A fitted model's guesses for possibly hypothetical materials (not first-principles results)

We ran ML-DFT-r2SCAN on Pt3Rh2Ca8 (Cmmm, #65) and found that its minimum unscreened plasma frequency is 2.22 eV.